Neither calculated nor measured, every value below is a machine-learned model's estimate of what the named method would find. Some random noise has been added.

The predicted association energy (energy released on pairing, with all species neutral) for the S adatom and a single S vacancy in adjacent positions in the ML WS2 lattice, using ML-predicted HSE06, is 4.09 eV.
If you need the dopant segregation energy (positive if the dopant prefers the semiconductor interior to every interface site) for the Be5Au/Si(001) heterointerface hosting Al at a site normally held by Si (remark: an idealized interface), ML-predicted r2SCAN gives -1.08 eV.
For the product of an adsorbed Fe atom falling into a vacant Mo site in ML MoSe2 (remark: all defects neutral), the defect-defect binding energy expected from ML-predicted HSE06 is about 4.8 eV.
With the ML-predicted HSE06 functional, the binding energy Eb (neutral defects, positive if bound) for the gallium-boron pair (Ga_Ge–B_i) in zinc-blende Si0.5Ge0.5 (alloy in an ordered configuration) works out to 1.48 eV.
Density functional theory with ML-predicted r2SCAN puts the segregation energy per atom (most stable interface position minus a position inside the semiconductor) for a single W interstitial in the interfacial region of TiPdGe/SiGe(001) (remark: an idealized interface) at -2.2 eV.
We consider Cu on Ga's site next to F on O's site in β-Ga2O3 (C2/m), for which the ML-predicted HSE06 pairing energy (neutral pair from neutral constituents, > 0 is attractive) is about 3.06 eV.
ML-predicted r2SCAN predicts the work of adhesion (energy per area to part the interface into relaxed surfaces, leaving the impurity where the energy is lower) for Rh(111) bonded to O-ended PdCoO2(0001) with B at a coverage of 0.86 ML in between (remark: not checked against measurements) to be 3.68 J m-2.
